SrSe(100)/CuScO₂(112̄0) heterojunction
functional: ML-r²SCAN+rVV10 with HSE06 band edges
valence band offset ΔE_v (positive if lower in the substrate): 0.4 eV

Li₂MgTiO₄ (I4̄m2, no. 119), (1 0 0) face
functional: ML-r²SCAN+rVV10
E_vac − E_VBM: 5.6 eV

MgS0.75Te0.25/Hg0.125Zn0.875Se on GaAs(001)
functional: ML-HSE06+SOC
remark: this method failed a lab check
conduction band offset ΔE_c (positive if lower in the first layer): -0.8 eV

V₃Ta/amorphous HfO₂ gate stack, interfacial oxygen 4.5 nm⁻²
functional: ML-r2SCAN
remark: a learned potential made the glass
work of adhesion W_ad for rigid separation: 3.4 J/m2

Na₃InCr₂Se₆ (C2/m, no. 12)
functional: ML-r2SCAN
elastic shear modulus: 31 GPa

amorphous (BaO)₀.₅₆₁(Al₂O₃)₀.₂₅₂(Ga₂O₃)₀.₁₈₇
functional: ML-r²SCAN+rVV10
remark: a learned potential made the glass
Young's modulus of elasticity: 63 GPa

Na₂HgI₂F₂ (C2/m, no. 12)
functional: ML-r²SCAN+rVV10
predicted band gap E_g: 2.3 eV

FrIn₃Fe₄F₁₆ (C2/c, no. 15)
functional: ML-HSE06
optical dielectric constant: 2.8